ML estimates for known or invented materials (not first-principles results):

ML-r²SCAN with HSE06 band edges run on CaCuP (space group P63/mmc), interstitial H (remark: further charges may be stable) finished: ε(0/-) − E_v = 0.00 eV
ML-r2SCAN run on NbSn2 contact to ZnO(10-10) finished: interfacial energy γ = 0.55 J m-2
ML-r2SCAN run on PdSn3 contact to Ge(001) finished: interfacial energy γ = 0.62 J m-2
ML-r²SCAN+rVV10 with HSE06 band edges run on monoclinic NbAs2(10-1)/cubic PbTe(100) stack (remark: this method failed a lab check) finished: n-type SBH = 0.19 eV
ML-RPBE run on AsAlTe2 (space group I-42d), (110) facet finished: E_ad of H using RPBE = 0.21 eV
ML-r²SCAN+rVV10 run on cubic AlP(110) covered by cubic ScS(100) (remark: this method failed a lab check) finished: W_sep = 0.90 J m-2
ML-r2SCAN run on AgSbSe2 (space group R-3m), (10-11) facet finished: E_surf = 0.28 J m-2
ML-r²SCAN+rVV10 run on amorphous Hf51La42Y7 oxynitride with 80% N (remark: a learned potential made the glass) finished: ρ = 7.94 g cm⁻³
ML-r2SCAN run on melt-quenched amorphous SiLaON (24.5 at.% Si, 12.1 at.% La, 55.8 at.% O and 7.6 at.% N) (remark: a learned potential made the glass) finished: estimated gap with tail states = 3.76 eV
ML-r2SCAN run on Ag3SbSe3 (space group P21/c) finished: formation enthalpy = -0.18 eV/atom
ML-r2SCAN run on crystalline Hf3NbN4 on amorphous HfO2 with 2 O/nm² between them (remark: a learned potential made the glass; this method failed a lab check) finished: EWF = 3.76 eV
ML-r²SCAN+rVV10 run on melt-quenched amorphous Si0.219B0.781:H (27 at.% H, density 2.089 g/cm³) (remark: a learned potential made the glass) finished: E_form = 0.16 eV/atom